Surrogate-model predictions

surrogate r2SCAN run on HfZrO4, +1 state of interstitial N atoms, ordered ferroelectric finished: migration barrier = 1.18 eV
ML-predicted DFT-HSE06 run on ZnO (space group P63mc, hexagonal), diffusion of interstitial vanadium, wurtzite, 1+ charge state finished: migration barrier = 1.02 eV
estimated r2SCAN run on ZrO2, Re on Zr moving with a neighbouring V_Zr in the -3 charge state, monoclinic finished: diffusion barrier = 3.39 eV
ML-estimated HSE06 run on Y3Al5O12 (space group Ia-3d), +4 state of mobile interstitial Hf, garnet finished: kinetic barrier to long-range diffusion = 1.63 eV
estimated r2SCAN run on wurtzite GaN, interstitial Fe atom in charge state +3 finished: migration energy = 1.51 eV
surrogate r²SCAN run on hexagonal Si3N4 (space group P63/m), diffusion of interstitial vanadium, β-phase, q = 0 finished: migration barrier = 0.72 eV
ML-predicted r2SCAN run on SiC (space group P63mc), Si-site As with an adjacent Si vacancy, q = +3, 4H finished: rate-limiting migration barrier = 5.98 eV
ML-r2SCAN run on fluorite-type CoSi2, Zr_Si–V_Si pair finished: migration barrier = 2.03 eV